Task: estimate the ML-r2SCAN and HSE06 result for monoclinic La2Cu2Ge4O13 in No. 11.
Answer: high-frequency dielectric constant 3.28

Q: What does ML-r2SCAN+rVV10 give for monolayer SnO on TaSe2?
A: The work per unit area to rigidly separate the interface is 0.25 J/m².

Task: estimate the ML-HSE06 result for a (010) slab of triclinic AgHgS4 (silver mercury sulfide) in No. 1 (from the bulk band edges).
Answer: ionisation energy 5.71 eV

Q: What does ML-r2SCAN give for triclinic Y3Zr7Sb12Pd in No. 2?
A: The predicted bandgap is 0.00 eV.

Task: estimate the ML-r2SCAN result for a (101) slab of tetragonal Ti-Nb-Al compound TiNbAl6 in No. 123.
Answer: E_vac − EF 4.36 eV

Task: estimate the ML-r2SCAN with hybrid band edges result for a-Al0.8Si0.2O1.37N0.15 on a single-layer WS2 substrate (remark: a learned potential made the glass; this method failed a lab check).
Answer: conduction band discontinuity (Al0.8Si0.2O1.37N0.15 relative to WS2) 1.82 eV

Task: estimate the ML-HSE06 result for Cs2RbTl4SnCl9 in Cmc21.
Answer: predicted bandgap 3.37 eV

Task: estimate the ML-r2SCAN result for a dilute solid solution of copper in cubic iridium in No. 225.
Answer: solution enthalpy referenced to the pure solute element 0.48 eV

Task: estimate the ML-r2SCAN+rVV10 result for triclinic Zn10F10N2O3 in No. 2.
Answer: formation energy per atom -1.95 eV/atom

Q: What does ML-r2SCAN give for Nb6TeSe in P3m1?
A: The bulk modulus B is 138 GPa.

Q: What does ML-r2SCAN give for a (210) slab of orthorhombic Ta-Co-Bi compound TaCoBi in No. 62?
A: The E_vac − EF is 4.21 eV.

Q: What does ML-r2SCAN+rVV10 give for the In(001)/single-layer MoSSe (Se side down) contact?
A: The work per unit area to rigidly separate the interface is 0.41 J/m².

Q: What does ML-r2SCAN+rVV10 give for a (001) slab of monoclinic GaYCaGeO6 in No. 6?
A: The E_surf is 1.65 J/m².

Task: estimate the ML-HSE06 result for monoclinic barium sulfate in No. 8.
Answer: high-frequency dielectric constant 2.44

Task: estimate the ML-r2SCAN+rVV10 result for triclinic SnSc2Hf3Na2Se3S9 in No. 2 (for T = 300 K).
Answer: kL (no isotope scattering) 2.02 W m-1 K-1

Task: estimate the ML-r2SCAN+rVV10 with HSE06 band edges result for Cu(001) bonded to SiO2(100) (rutile type).
Answer: φBn 2.26 eV

Task: estimate the ML-HSE06 result for a (110) slab of tetragonal AlAgGeS4 in No. 82 (from the bulk band edges).
Answer: ionisation energy 7.26 eV

Q: What does ML-r2SCAN give for orthorhombic Ca-Zn-Ga-Cu compound CaZn3GaCu3 in No. 25?
A: The bulk modulus B is 87 GPa.

Task: estimate the ML-r2SCAN with HSE06 band edges result for Mg_Cu in bytízite (Cu3SbSe3) (at the allowed chemical potentials that minimize its formation energy) (remark: further charges may be stable).
Answer: E_form (EF at midgap) 1.05 eV

Task: estimate the ML-HSE06 result for N_S in monoclinic Bi3In5S12 (bismuth indium sulfide) in No. 12 (remark: further charges may be stable).
Answer: (+1/0) donor level above the valence band 0.42 eV

Q: What does ML-HSE06 give for a (001) slab of tetragonal CdMnTe2 (cadmium manganese telluride) in No. 115 (from the bulk band edges)?
A: The ionisation energy is 6.13 eV.

Task: estimate the ML-r2SCAN result for hexagonal Sn2Ag2Cd2S3O13 in No. 194.
Answer: shear modulus G 19.7 GPa

Task: estimate the ML-r2SCAN+rVV10 result for the (001) surface of Pr5V4Te in Immm.
Answer: E_vac − EF 3.15 eV

Q: What does ML-r2SCAN+rVV10 give for monoclinic SrRbAsS4 in No. 11?
A: The predicted bandgap is 2.30 eV.

Q: What does ML-r2SCAN give for Li-doped SiO2 glass (9 cation % Li) (remark: a learned potential made the glass)?
A: The static k value is 4.21.

Q: What does ML-r2SCAN, quasi-harmonic to first order give for BeAl2S4 in I-4?
A: The direction-averaged linear expansion coefficient αL(300 K) computed with the r2SCAN functional is 6.6 10⁻⁶/K.

Q: What does ML-r2SCAN+D3 give for gallium-silicon-arsenic-sulfur glass (23 at.% Ga, 11 at.% Si, 49 at.% As and 17 at.% S) (remark: a learned potential made the glass)?
A: The predicted band gap (tail states excluded) is 1.69 eV.

Task: estimate the ML-r2SCAN+rVV10 result for Ag(111) bonded to Ti-terminated 211 MAX-structured Ti2SnC(0001) (remark: this method failed a lab check).
Answer: work of separation 3.32 J/m²

Q: What does ML-r2SCAN+rVV10 with HSE06 band edges give for Sn_Ga in tetragonal silver gallium telluride in No. 122 (at the allowed chemical potentials that minimize its formation energy) (remark: further charges may be stable)?
A: The E_form (EF at midgap) is 0.67 eV.

Task: estimate the ML-r2SCAN result for trigonal LiNi15K6Te6 (lithium nickel potassium telluride) in No. 162.
Answer: bulk modulus B 36.4 GPa

Q: What does ML-r2SCAN+rVV10 give for triclinic Hf2TeO6 in No. 2?
A: The effective mass of holes is 1.99 mₑ.

Q: What does an ML model of a learned potential give for Al21Si16Sr4.1O41.2N17.7 glass?
A: The ρ is 3.02 g/cm^3.